Estimated by a model fitted to DFT

| crystal | theory | remark | result |
|---|---|---|---|
| tetragonal Nb5Te4(100)/cubic Co2MnSn(110) interface | surrogate r2SCAN+rVV10 | - | ideal work of separation (W_sep) 1.15 J m⁻² |
| gold(111) on top of Ca-ended orthorhombic perovskite-type calcium zirconate (010) | surrogate r2SCAN+rVV10 | this method failed a lab check: a work of adhesion's change between two substrates | separation work 0.96 J m⁻² |
| P4/mmm FePt(001) on I4/mmm Sr2TiO4(001) | surrogate r2SCAN+rVV10 | this method failed a lab check: work of separation | ideal work of separation (W_sep) 0.72 J m⁻² |
| cubic ruthenium disulfide (100)/cubic cesium lead chloride (100) interface | surrogate r2SCAN+rVV10 | - | ideal work of separation (W_sep) 0.67 J m⁻² |
| cubic LuMg(100)/hexagonal molybdenum ditelluride (0001) interface | surrogate r2SCAN+rVV10 | this method failed a lab check: work of separation | ideal work of separation (W_sep) 1.39 J m⁻² |
| hexagonal CoSn(20-21)/orthorhombic iron diarsenide (010) interface | surrogate r2SCAN+rVV10 | this method failed a lab check: work of separation | ideal work of separation (W_sep) 1.9 J m⁻² |
| P4/mbm Hf3Si2(111) on Pm-3m ZrRu(110) | surrogate r2SCAN+rVV10 | - | ideal work of separation (W_sep) 3.62 J m⁻² |
| cubic sodium iodide (100)/rhombohedral silver indium oxide (01-12) interface | surrogate r2SCAN+rVV10 | - | ideal work of separation (W_sep) 0.48 J m⁻² |